Estimated by a model fitted to DFT

Calculations on one Sc atom in place of a host Hf atom adjacent to Cr at an interstitial site in monoclinic HfO2 with ML-predicted HSE06 (remark: shallow levels aren't counted) yield a CBM-referenced depth of ε(-2/-3) of 0.01 eV.